Rough figures, taken from calculations and perturbed at random

compound  symmetry  case  functional  remark  result
β-Ga2O3  -  Ge_Ga-Zn_Ga complex  approximate HSE06  -  energy gain upon Ge_Ga(+1) + Zn_Ga(0) → Ge_Ga–Zn_Ga(+1) 0.46 eV
4H-SiC  -  As occupying one Si site adjacent to As on the Si sublattice  approximate HSE06  -  Fermi-level-dependent binding energy at the valence band's top -0.33 eV
zinc-blende GaAs  -  beryllium replacing a gallium atom paired with gallium in place of one arsenic atom  approximate HSE06  -  Fermi-level-dependent binding energy at the valence band's top 0.25 eV
diamond cubic Si  Fd-3m  Pt occupying one Si site adjacent to Sb on the Si sublattice  approximate HSE06  -  binding energy of the -1 complex 0.89 eV
Hf0.5Zr0.5O2 in hafnia's polar orthorhombic form, with Hf and Zr in alternate (001) planes  -  C on O's site next to Y on Hf's site  approximate HSE06  the host may rearrange around C_O–Y_Hf(+3); the host may rearrange around C_O(+4)  binding energy for E_F pinned at mid-gap 0.49 eV
α-quartz SiO2  P3221  first-neighbour pair formed by a vacant O site and Zr on the Si sublattice  approximate HSE06  -  binding energy of the neutral pair 0.22 eV
monoclinic HfO2  P21/c  1NN complex of an interstitial H atom with N at an interstitial site  approximate HSE06  H_i–N_i can rearrange into a lower defect; N_i can rearrange into a lower defect  pair binding energy (H_i(+1) + N_i(+3) → H_i–N_i(+4)) -0.08 eV
wurtzite AlN  -  Y on the Al sublattice and Ge occupying one Al site side by side  approximate HSE06  -  binding energy associated with Ge_Al(+1) + Y_Al(0) → Ge_Al–Y_Al(+1) 0.17 eV
bixbyite In2O3  Ia-3  Ge at a site normally held by In adjacent to an interstitial H atom  approximate HSE06  -  defect-pair binding energy for Ge_In(+1) + H_i(+1) → Ge_In–H_i(+2) -0.04 eV
α-Al2O3  -  Ga on Al's site next to interstitial O  approximate HSE06  -  binding energy associated with Ga_Al(0) + O_i(+1) → Ga_Al–O_i(+1) 0.74 eV
rutile GeO2  -  V_O vacancy beside As replacing a Ge atom  approximate HSE06  -  fixed-charge binding energy for As_Ge(+1) + v_O(+2) → As_Ge–v_O(+3) -1.03 eV